Rough figures, taken from calculations and perturbed at random

| compound | space group | case | functional | remark | result |
|---|---|---|---|---|---|
| 4H-silicon carbide | - | Al–vacancy defect pair (Al_Si–V_Si) | approximate HSE06 | Al_Si–v_Si(-4) may not be converged; Al_Si–v_Si can rearrange into a lower defect | (-3/-4) defect level above the top of the valence band 2.95 eV |
| monoclinic hafnium dioxide | P2_1/c, No. 14 | S–Li defect pair (S_O–Li_i) | approximate HSE06 | some electrons of S_O–Li_i(-1) may be the host's own; some electrons of Li_i(-1) may be the host's own; a level of S_O–Li_i may be missing | E_bind for S_O^{0} + Li_i^{-1} → (S_O-Li_i)^{-1} (positive if bound) 0.41 eV |
| IGZO | P2/m, No. 10 | Al–vacancy defect pair (Al_Ga–V_In), an ordered alloy | approximate HSE06 | Al_Ga–v_In(-2) can rearrange into a lower defect; Al_Ga–v_In can rearrange into a lower defect | E_bind for Al_Ga^{0} + V_In^{-2} → (Al_Ga-V_In)^{-2} (positive if bound) -0.03 eV |
| wurtzite gallium(III) nitride | P6_3mc, No. 186 | Be–Ca defect pair (Be_Ga–Ca_Ga) | approximate HSE06 | - | (0/-1) defect level above the top of the valence band 0.93 eV |
| GeO2 | P42/mnm | C migration by the vacancy mechanism, rutile, on O's site, paired with a vacancy of O, charge 0, unpaired electrons: 2 | approximate r2SCAN | In HSE06 the form with 0 unpaired electrons is 0.08 eV lower, and its own barrier is 2.84 eV | ΔEm for 3D migration 3.19 eV |
| HfZrO4 | Pc | Sr on Hf's site next to Sr on Hf's site, an ordered alloy | approximate HSE06 | Sr_Hf–Sr_Hf(-4) can rearrange into a lower defect | E_bind for Sr_Hf^{-2} + Sr_Hf^{-2} → (Sr_Hf-Sr_Hf)^{-4} (positive if bound) -0.75 eV |
| alpha-Al2O3 | R-3c | C on Al's site next to C on Al's site | approximate HSE06 | the host may rearrange around C_Al–C_Al(0); C_Al–C_Al(0) may not be converged | (0/-2) defect level above the top of the valence band 5.5 eV |
| B1 magnesia | - | B–F defect pair (B_Mg–F_O) | approximate HSE06 | B_Mg–F_O can rearrange into a lower defect | (+2/+1) defect level above the top of the valence band 5.19 eV |
| wurtzite aluminum nitride | P6_3mc, No. 186 | C–C defect pair (C_N–C_N) | approximate HSE06 | - | (+2/0) defect level above the top of the valence band 1.54 eV |
| alpha-quartz silicon dioxide | - | F–F defect pair (F_i–F_i) | approximate HSE06 | the host may rearrange around F_i–F_i(0) | (0/-2) defect level below the bottom of the conduction band 4.33 eV |
| diamond-cubic silicon | - | migration of the Ag interstitial, +1 charge state | approximate r2SCAN | - | ΔEm for 3D migration 0.07 eV |
| rhombohedral LaAlO3 | R-3c | N on O's site next to a vacancy of O | approximate HSE06 | N_O–v_O(+5) may not be converged | (+5/+3) defect level below the bottom of the conduction band 4.09 eV |
| bixbyite indium sesquioxide | - | N–F defect pair (N_O–F_i) | approximate HSE06 | N_O–F_i can rearrange into a lower defect | (-1/-2) defect level above the top of the valence band 2.19 eV |
| zincite (zinc(II) oxide) | - | N–S defect pair (N_O–S_O) | approximate HSE06 | N_O–S_O can rearrange into a lower defect; the host may rearrange around N_O(+3) | E_bind for N_O^{+3} + S_O^{0} → (N_O-S_O)^{+3} (positive if bound) 0.47 eV |
| romarchite (stannous oxide) | - | In–In defect pair (In_Sn–In_Sn) | approximate HSE06 | - | E_bind for In_Sn^{-1} + In_Sn^{-1} → (In_Sn-In_Sn)^{-2} (positive if bound) -0.06 eV |
| BN | F-43m | C on B's site next to C on N's site | approximate HSE06 | - | (+1/0) defect level above the top of the valence band 0.17 eV |
| diamond (carbon) | - | substitutional As (As_C) | approximate HSE06 | - | (+1/0) defect level above the top of the valence band 5.01 eV |
| monoclinic zirconium oxide | P2_1/c, No. 14 | Ca–Mg defect pair (Ca_Zr–Mg_Zr) | approximate HSE06 | the host may rearrange around Ca_Zr–Mg_Zr(0); the host may rearrange around Ca_Zr(0) | E_bind for Ca_Zr^{0} + Mg_Zr^{0} → (Ca_Zr-Mg_Zr)^{0} (positive if bound) 0.58 eV |
| cubic gallium(III) arsenide | - | C–Te defect pair (C_As–Te_As) | approximate HSE06 | - | E_bind for Fermi level at the valence band maximum (positive if bound) 0.5 eV |
| β-silicon nitride | - | B–C defect pair (B_Si–C_Si) | approximate HSE06 | - | (0/-1) defect level above the top of the valence band 1.57 eV |
| cuprite (dicopper oxide) | - | Mg–vacancy defect pair (Mg_Cu–V_O) | approximate HSE06 | Mg_Cu–v_O(0) has rearranged away from the named sites | E_bind for Mg_Cu^{0} + V_O^{0} → (Mg_Cu-V_O)^{0} (positive if bound) 0.42 eV |
| monoclinic gallia | - | Zn–Zn defect pair (Zn_Ga–Zn_Ga) | approximate HSE06 | - | E_bind for Zn_Ga^{-1} + Zn_Ga^{0} → (Zn_Ga-Zn_Ga)^{-1} (positive if bound) 0.16 eV |